However they are worded, all statements below give machine-learned estimates of the named method's results, not calculations or measurements. Some random noise has been added.

With ML-predicted DFT (r2SCAN), the interface segregation energy (referenced to the dopant inside the semiconductor, negative if the best interface site attracts it) for one copper atom in an interstitial position at the interface between Re and Si(100) (remark: an idealized interface) is -1.9 eV.
The ML-predicted DFT (r2SCAN) number for the dopant segregation energy of niobium at an interstitial site at the interface of Zr2Cu on Si(111) (remark: an idealized interface) is -1.4 eV.
The ML-predicted r2SCAN+rVV10 number for the relaxed interfacial work of separation of Al(001) on C54-structured TiSi2(111) with 8.9e14 fluorine atoms per square centimetre where the two meet (remark: this method has passed no lab check, and failed one on pairs that react) is 1.0 J/m².
ML-predicted DFT (r2SCAN) bulk-to-interface segregation energy for substitutional gallium placed at the Er3Si5 (AlB2 type with ordered vacancies)-on-Ge(100) interface (remark: an idealized interface): about -0.5 eV.
Evaluating the dopant segregation energy for interstitial sodium where NiSi2 meets Si(110) (remark: an idealized interface) with ML-predicted DFT (r2SCAN) gives -0.6 eV.
The ML-predicted DFT (r2SCAN) result for the segregation energy (negative when the best interface site is more stable than a site inside the semiconductor) of an interstitial aluminum atom at the interface that Si(111) forms with Cu (fcc) (remark: an idealized interface) is -1.4 eV.
[ML-predicted r2SCAN+rVV10] The interfacial work of separation (both surfaces relaxed, impurity retained by the one that binds it more strongly) for PtCoO2(11-20) coated with Tl(0001), with hydrogen at a coverage of 1.50 ML at the boundary (remark: this method has passed no lab check, and failed one on pairs that react) is 1.1 J/m².
For the Zn_i defect at the buried interface of Co-covered Si(100) (remark: an idealized interface), we find the ML-predicted DFT (r2SCAN) minimum segregation energy (interface minus semiconductor interior, at the most favourable site) to be about -2.3 eV.
The ML-predicted hybrid DFT (HSE06) value of the binding energy Eb (> 0 is attractive) for neutral defects for a Mo substitutional paired with a Pt substitutional (MoGe–PtGe) in diamond-cubic Ge (Fd-3m) is 1.1 eV.
For a system consisting of the silicon–silver complex (Si<sub>Ge</sub>–Ag<sub>Ge</sub>) in germanium (Ge), the ML-predicted hybrid DFT (HSE06) E<sub>b</sub> (energy cost of separating the pair) for neutral pair from neutral constituents is about 0.1 eV.
